Machine-learning estimates, not calculations

We ran ML-estimated HSE on the (Mg_{Al}–Zn_{Al}) defect complex in theta-Al2O3 and found that its binding energy E_b (positive means attraction) for Mg_{Al}× + Zn_{Al}× ⇌ (Mg_{Al}–Zn_{Al})× is 0.47 eV.